Machine-learning estimates, not calculations

At the surrogate DFT-HSE06 level, manganese at an interstitial site neighboring copper at an interstitial site in Si-I (remark: shallow levels aren't counted) shows a transition level above valence band (+1/0) of 0.7 eV.